# Predictions of a model fitted to DFT for possibly hypothetical materials (not simulated directly)

| Formula | Symmetry | Case | Method | Remark | Result |
|---|---|---|---|---|---|
| non-crystalline In<sub>2</sub>O<sub>3</sub>–SnO<sub>2</sub>–Ga<sub>2</sub>O<sub>3</sub> (38.7 mol% In<sub>2</sub>O<sub>3</sub>, 54 mol% SnO<sub>2</sub>, 7.3 mol% Ga<sub>2</sub>O<sub>3</sub>) | - | - | ML-r²SCAN+rVV10 | a learned potential made the glass | ρ 6.6 g/cm^3 |
| Hf2Sc2Ti3Te3Mo3W3 | Pbcm | (001) surface | ML-r²SCAN+rVV10 | - | E<sub>surf</sub> 0.6 J m-2 |
| NaCeTi<sub>2</sub>S<sub>6</sub> | Pmn2<sub>1</sub>, orthorhombic | - | ML-HSE06 hybrid DFT | - | estimated band gap E<sub>g</sub> 1.1 eV |
| NaLi<sub>2</sub>Mg<sub>6</sub>Ga<sub>3</sub>Te<sub>12</sub> | Pmn2<sub>1</sub>, orthorhombic | - | ML-GW (G₀W₀@r²SCAN) | - | estimated band gap E<sub>g</sub> 3.2 eV |
| Nb<sub>2</sub>Se/3C-SiC(001) Schottky junction | - | - | ML-r²SCAN with HSE06 band edges | this method failed a lab check | n-type barrier height 0.3 eV |
| AlAs–Al<sub>0.0625</sub>Ga<sub>0.9375</sub>As<sub>0.4375</sub>Sb<sub>0.5625</sub> heterointerface, pseudomorphic on GaSb(001) | - | - | ML-HSE06 + SOC | this method failed a lab check | band offset CBM(Al<sub>0.0625</sub>Ga<sub>0.9375</sub>As<sub>0.4375</sub>Sb<sub>0.5625</sub>) − CBM(AlAs) -0.2 eV |
| Na<sub>7</sub>In<sub>3</sub>Se<sub>8</sub> | P-1, triclinic | Se antisite on the In site (SeIn) | ML-r²SCAN+rVV10 with HSE06 band edges | further charges may be stable | acceptor ionization energy (1-/0) 1.1 eV |
| (112)-oriented Rb<sub>2</sub>ScGa<sub>9</sub>C<sub>2</sub>Se<sub>12</sub> surface | P-4m2, tetragonal | - | ML-r2SCAN meta-GGA | - | valence band maximum below the vacuum level 5.4 eV |
| Cr<sub>3</sub>S<sub>4</sub> homobilayer | - | - | ML-r²SCAN+rVV10 | this method failed a lab check | ideal work of separation 0.37 J m-2 |
| Ba6Sr3Ac4La2In10 | P4/mbm | - | ML-r2SCAN meta-GGA | - | E<sub>form</sub> -0.5 eV/atom |
| (010)-oriented Gd<sub>3</sub>VO<sub>5</sub>(OH)<sub>3</sub> surface | P2<sub>1</sub>/m, monoclinic | from the bulk band edges | ML-HSE06 hybrid DFT | - | valence band maximum below the vacuum level 4.7 eV |
| Y<sub>6</sub>Co<sub>5</sub>Si<sub>10</sub> | P2<sub>1</sub>, monoclinic | - | ML-r²SCAN, quasi-harmonic to first order | - | mean linear thermal expansion coefficient at 300 K from r2SCAN 9 ppm/K |
| NiGe on F-terminated diamond(001) | - | - | ML-r²SCAN with HSE06 band edges | this method failed a lab check | n-type barrier height 1.7 eV |
| interface between Al<sub>3</sub>Sc(111) and Al<sub>2</sub>O<sub>3</sub>(100) (β-gallia structure) | - | - | ML-r²SCAN+rVV10 with HSE06 band edges | - | n-type barrier height 2.6 eV |
| Ti<sub>3</sub>Ir<sub>3</sub>Al<sub>2</sub> | P4/mmm, tetragonal | - | ML-r2SCAN meta-GGA | - | plasma frequency 3.1 eV |
| Sn3NiBi4 | I4mm | - | ML-DFT (PBEsol) | - | bulk modulus K 56 GPa |
| 1L-GaS supported on Ti(10-11) | - | - | ML-r²SCAN+rVV10 with HSE06 band edges | this method failed a lab check | n-type barrier height 1.7 eV |
| a-Zr<sub>2</sub>Tb<sub>2</sub>O<sub>7</sub>/InP | - | - | ML-r²SCAN with hybrid band edges | a learned potential made the glass; this method failed a lab check; 4f levels left out | band offset CBM(Zr<sub>2</sub>Tb<sub>2</sub>O<sub>7</sub>) − CBM(InP) 2.4 eV |
| 1L-MoTe<sub>2</sub> supported on graphite | - | - | ML-r²SCAN+rVV10 | - | unrelaxed separation energy per unit area 0.3 J m-2 |
| (001)-oriented Sn<sub>9</sub>O<sub>14</sub> surface | P2/c, monoclinic | from the bulk band edges | ML-HSE06 hybrid DFT | - | valence band maximum below the vacuum level 6.0 eV |
| non-crystalline Si<sub>0.55</sub>Al<sub>0.28</sub>Ta<sub>0.17</sub>O<sub>1.206</sub>N<sub>0.493</sub> | - | - | an ML model of a learned potential | - | ρ 3.7 g/cm^3 |
| a-Ta<sub>0.9</sub>Pr<sub>0.1</sub>O<sub>2.4</sub>/4H-SiC | - | - | ML-r²SCAN with hybrid band edges | a learned potential made the glass; this method failed a lab check; 4f levels left out | band offset CBM(Ta<sub>0.9</sub>Pr<sub>0.1</sub>O<sub>2.4</sub>) − CBM(4H-SiC) 0.4 eV |
| interface between CuAu(101) and MgF<sub>2</sub>(101) (rutile type) | - | - | ML-r²SCAN+rVV10 with HSE06 band edges | - | n-type barrier height 3.6 eV |
| Cu3Cr4S8 | R3m | (0001) surface | ML-r2SCAN meta-GGA | - | E<sub>surf</sub> 0.6 J m-2 |